Surrogate-model predictions

{"compound": "Fm-3m KH(100)/Fm-3m SrO(100)", "method": "ML-estimated r²SCAN+rVV10", "work of interfacial separation [J m⁻²]": 0.28}
{"compound": "R-3m AgScO2(0001) on P4/nmm SrHBr(001)", "method": "ML-estimated r²SCAN+rVV10", "work of interfacial separation [J m⁻²]": 0.47}
{"compound": "Pm-3m TiRu(111)/Fd-3m Si(110)", "method": "ML-estimated r²SCAN+rVV10", "remark": "this method failed a lab check: work of separation", "work of interfacial separation [J m⁻²]": 4.47}
{"compound": "P-3m1 TiSe2(0001)/I41md NbP(101)", "method": "ML-estimated r²SCAN+rVV10", "work of interfacial separation [J m⁻²]": 0.89}
{"compound": "film of Ca(001) on ZrC(001) (rock salt structure)", "method": "ML-estimated r²SCAN+rVV10", "remark": "this method has passed no lab check, and failed one on pairs that react", "work of separation (WoS) [J m⁻²]": 1.5}
{"compound": "I41/amd MoB(001) on P63/mmc Sr(0001)", "method": "ML-estimated r²SCAN+rVV10", "work of interfacial separation [J m⁻²]": 2.29}
{"compound": "Pm-3m KMgF3(110) on Fd-3m ZnAl2O4(110)", "method": "ML-estimated r²SCAN+rVV10", "work of interfacial separation [J m⁻²]": 2.1}
{"compound": "P63/mmc Be(0001)/Pm-3m LaMg(111)", "method": "ML-estimated r²SCAN+rVV10", "work of interfacial separation [J m⁻²]": 2.38}
{"compound": "Pm-3m ZrRu(110) on Fd-3m LuIr2(110)", "method": "ML-estimated r²SCAN+rVV10", "work of interfacial separation [J m⁻²]": 4.29}
{"compound": "R-3 BaSnF6(10-10)/Pbcn Rh2O3(100)", "method": "ML-estimated r²SCAN+rVV10", "work of interfacial separation [J m⁻²]": 1.09}
{"compound": "Ccce AuSn4(010)/P-6m2 NbN(10-10)", "method": "ML-estimated r²SCAN+rVV10", "work of interfacial separation [J m⁻²]": 1.18}
{"compound": "P63/mmc Re(0001)/P6222 NbGe2(10-11)", "method": "ML-estimated r²SCAN+rVV10", "work of interfacial separation [J m⁻²]": 3.81}
{"compound": "I4/mcm CuAl2(110)/P63/mmc Na3As(0001)", "method": "ML-estimated r²SCAN+rVV10", "remark": "this method failed a lab check: work of separation", "work of interfacial separation [J m⁻²]": 1.16}
{"compound": "P6/mmm TiB2(10-12) on P4/nmm TaMoN(001)", "method": "ML-estimated r²SCAN+rVV10", "work of interfacial separation [J m⁻²]": 3.11}
{"compound": "P-3m1 HfTe2(0001)/Fd-3m LuRh2(111)", "method": "ML-estimated r²SCAN+rVV10", "work of interfacial separation [J m⁻²]": 1.48}
{"compound": "P21/m ZrTe3(001)/I4/m Zr5Te4(110)", "method": "ML-estimated r²SCAN+rVV10", "work of interfacial separation [J m⁻²]": 0.81}